According to ML-r2SCAN, Pd3Si7 in Im-3m, No. 229 has an electron-phonon resistivity at 300 K of 37 μΩ·cm.

At the ML-r2SCAN+rVV10 with HSE06 band edges level, As on the Se site (As_Se) in sodium selenide in Fm-3m, No. 225 (remark: further charges may be stable) shows a (+/0) thermodynamic transition level above the valence band edge of 0.6 eV.

According to ML-HSE06+SOC, the Al0.3125In0.6875P/In0.25Al0.75As0.375Sb0.625 heterojunction, pseudomorphic on GaSb(001) (remark: this method failed a lab check) has a VBM of In0.6875Al0.3125P relative to In0.25Al0.75As0.375Sb0.625 of -0.4 eV.

At the ML-r2SCAN level, Rb4Na3LiF8 in R-3m shows an E_form of -2.9 eV per atom.

At the ML-r2SCAN level, a neutral vacant N site (Va_N) in Ti2HfN4 in P-1, No. 2 (N-rich chemical potentials) shows an E_f of 1.8 eV.

According to ML-r2SCAN, Ir2Pd7Ca3 in R-3m, No. 166 has a free-carrier plasma frequency of 3.0 eV.

According to an ML model of the study of a defect (r2SCAN, against HSE06's band edges), interstitial H in Ag2Al2Se3S in C2 (remark: further charges may be stable) has a formation energy of the defect with the Fermi level at mid-gap, under growth conditions that favour it of 1.7 eV.

According to ML-r2SCAN+U, ScFeCa2O5 in C2/c, No. 15 has an average electron effective mass of 20 m₀.